Task: estimate the ML-r2SCAN0 result for orthorhombic Sr₃CaGe₂O₈ (Cmc2₁) (remark: without LO-TO splitting).
Answer: highest optical phonon frequency at Γ 853 cm^-1

Task: estimate the ML-r2SCAN+rVV10 result for rhombohedral NaB₂PO₆ (R3̄c) (remark: without LO-TO splitting).
Answer: highest optical phonon frequency at Γ 1473 cm^-1

Task: estimate the ML-r2SCAN result for Li3NpPu2S6 (C2/m) (remark: without LO-TO splitting).
Answer: highest optical phonon frequency at Γ 327 cm^-1

Q: What does ML-r2SCAN+rVV10 give for C5H4CdN10 (P-1) (remark: without LO-TO splitting)?
A: The highest optical phonon frequency at Γ is 3238 cm^-1.

Q: What does ML-r2SCAN give for orthorhombic Ca₄Ta₂Sb₄W₂O₂₃ (Cmc2₁) (remark: without LO-TO splitting)?
A: The highest optical phonon frequency at Γ is 875 cm^-1.

Q: What does ML-r2SCAN+rVV10 give for MgCa2Te3 (Cc) (remark: without LO-TO splitting)?
A: The highest optical phonon frequency at Γ is 252 cm^-1.

Task: estimate the ML-r2SCAN result for triclinic Zr₂Ti₄SnSb₇ (P1) (remark: without LO-TO splitting).
Answer: highest optical phonon frequency at Γ 262 cm^-1

Task: estimate the ML-r2SCAN+U+rVV10 result for KNa2MnBr5 (I4/mcm) (remark: without LO-TO splitting).
Answer: highest optical phonon frequency at Γ 255 cm^-1

Q: What does ML-r2SCAN give for rhombohedral Y₃CrC₃ (R3̄) (remark: without LO-TO splitting)?
A: The highest optical phonon frequency at Γ is 693 cm^-1.

Task: estimate the ML-r2SCAN result for tetragonal BiIn₂IrO₈ (P42₁2) (remark: without LO-TO splitting).
Answer: highest optical phonon frequency at Γ 732 cm^-1

Q: What does ML-r2SCAN give for tetragonal MnPt₉Al₂ (P4/mmm) (remark: without LO-TO splitting)?
A: The highest optical phonon frequency at Γ is 261 cm^-1.

Q: What does ML-r2SCAN give for cubic MgY₂O₄ (Fd3̄m) (remark: without LO-TO splitting)?
A: The highest optical phonon frequency at Γ is 585 cm^-1.